Estimated by a model fitted to DFT

| formula | symmetry | system | functional | remark | result |
|---|---|---|---|---|---|
| zinc telluride (ZnTe) | - | vacancy-mediated As diffusion on the Te sublattice, q=-1 | surrogate HSE06 | - | migration barrier 2.1 eV |
| YF3 | Pnma | Ca migration by the interstitial mechanism, orthorhombic, charge +2 | ML-predicted r²SCAN | - | migration barrier 1.57 eV |
| hafnium silicate (HfSiO$_4$) | I4$_1$/amd | interstitial Au (Au$_\text{i}$) diffusion, zircon-type, q=0 | ML-HSE06 | - | migration barrier 0.28 eV |
| zinc-blende SiGe | F-43m | P$_\text{Si}$-Li$_\text{i}$ associate, ordered alloy | surrogate HSE06 | shallow levels aren't counted | transition level above valence band (+2/0) 0.82 eV |
| aluminum nitride (AlN) | - | Sn$_\text{Al}$-Ti$_\text{Al}$ associate | ML-estimated HSE06 | shallow levels aren't counted | transition level above valence band (+2/+1) 2.94 eV |
| CuAu-I ordered InGaAs2 | P-4m2 | Nb on Ga's site next to interstitial Mn, an ordered alloy | surrogate HSE06 | - | binding energy (positive if they attract) (Fermi level at mid-gap) 0.44 eV |
| cadmium telluride (CdTe) | - | Y$_\text{Cd}$-N$_\text{i}$ associate | estimated HSE06 | shallow levels aren't counted | transition level above valence band (+1/0) 0.27 eV |
| β-silicon nitride | P6$_3$/m | v$_\text{Si}$-Mn$_\text{i}$ associate | surrogate HSE06 | - | binding energy (positive if they attract) (v_Si(0) + Mn_i(+2) → v_Si–Mn_i(+2)) 4.19 eV |
| zinc selenide (ZnSe) | - | Ge$_\text{Zn}$-Mo$_\text{Zn}$ associate | ML-predicted HSE06 | shallow levels aren't counted | transition level above valence band (+3/+2) 0.6 eV |
| silicon (Si) | - | Sr$_\text{Si}$-Ni$_\text{i}$ associate | ML-predicted HSE06 | - | binding energy (positive if they attract) (between neutral defects) 0.9 eV |
| 3C-SiC | F-43m | P on Si's site next to S on C's site | surrogate HSE06 | shallow levels aren't counted | transition level above valence band (+3/+2) 1.56 eV |
| alpha-aluminum oxide | R-3c | In$_\text{Al}$-K$_\text{i}$ associate | ML-predicted HSE06 | - | binding energy (positive if they attract) (In_Al(0) + K_i(+1) → In_Al–K_i(+1)) 0.11 eV |
| alpha-calcium fluoride | - | S$_\text{F}$-Be$_\text{i}$ associate | ML-HSE06 | - | binding energy (positive if they attract) (S_F(+1) + Be_i(+2) → S_F–Be_i(+3)) -0.34 eV |
| alpha-quartz SiO2 | P3221 | Se on O's site next to a vacancy of O | estimated HSE06 | - | binding energy (positive if they attract) (Fermi level at mid-gap) 0.64 eV |
| gallium antimonide (GaSb) | - | Zn$_\text{Ga}$-Cl$_\text{i}$ associate | estimated HSE06 | shallow levels aren't counted | transition level above valence band (0/-2) 0.64 eV |
| cubic boron arsenide | - | Ca$_\text{B}$-O$_\text{i}$ associate | estimated HSE06 | - | binding energy (positive if they attract) (between neutral defects) 0.7 eV |
| wurtzite beryllium oxide | P6$_3$mc | Cl$_\text{O}$-v$_\text{Be}$ associate | ML-HSE06 | shallow levels aren't counted | transition level above valence band (0/-1) 2.29 eV |
| yttrium oxyfluoride (YOF) | R-3m | interstitial Mn (Mn$_\text{i}$) diffusion, rhombohedral, q=0 | estimated HSE06 | - | migration barrier 1.84 eV |
| hafnia (HfO$_2$) | P2$_1$/c | interstitial Pd (Pd$_\text{i}$) diffusion, monoclinic, q=+2 | ML-HSE06 | - | migration barrier 3.78 eV |
| indium phosphide (InP) | - | Ga$_\text{P}$-Cl$_\text{i}$ associate | ML-HSE06 | shallow levels aren't counted | transition level below conduction band (0/-1) 0.56 eV |
| β-gallium(III) oxide | - | B$_\text{Ga}$-Li$_\text{i}$ associate | surrogate HSE06 | - | binding energy (positive if they attract) (Fermi level at the host's own trapped hole's level) 0.16 eV |
| wurtzite GaN | P63mc | B on Ga's site next to Na on Ga's site | ML-estimated HSE06 | shallow levels aren't counted | transition level above valence band (+1/0) 0.26 eV |
| HZO (HfZrO$_4$) | Pc | Y$_\text{Hf}$-Fe$_\text{i}$ associate, ordered alloy | surrogate HSE06 | shallow levels aren't counted | transition level above valence band (-1/-3) 5.36 eV |
| rhombohedral LAO | - | C$_\text{Al}$-v$_\text{O}$ associate | estimated HSE06 | - | binding energy (positive if they attract) (C_Al(-2) + v_O(0) → C_Al–v_O(-2)) 1.08 eV |